# Estimates from a network trained on simulations for known or invented materials (not calculations)

We ran ML-r2SCAN on Zn in Ag at 400 K and found that its intergranular segregation free energy is -0.1 eV.

When monolayer HfS2/PdBi2 is calculated with ML-r2SCAN+rVV10 with HSE06 band edges (remark: this method failed a lab check), the n-type barrier height is 0.2 eV.

When the Cl_O defect in AgBiCr4O14 in I4 is calculated with ML-r2SCAN with HSE06 band edges (remark: further charges may be stable), the (1+/0) donor level above the valence band is 1.7 eV.

When Y5Cu2Ir3 in P21/m is calculated with ML-r2SCAN, the predicted band gap Eg is 0.0 eV.

When PbTi0.25Ge0.75O3/AgTaO3 on SrTiO3(001) is calculated with an ML model of a dielectric-dependent hybrid with spin–orbit coupling (remark: this method failed a lab check), the ΔEv (first layer relative to the second layer) is 0.3 eV.

We ran ML-r2SCAN+rVV10 with HSE06 band edges on the Sb_O defect in Te2O3F2 in P-1 (remark: further charges may be stable) and found that its (0/1-) acceptor level above the valence band is 2.7 eV.

When the V_S⁰ defect in Sm2US5 in Pnma (S-rich) is calculated with ML-r2SCAN, the defect formation enthalpy ΔHf is 3.4 eV.

When W3Cd on amorphous Al2O3 is calculated with ML-r2SCAN (remark: a learned potential made the glass), the unrelaxed W_sep is 1.1 J m-2.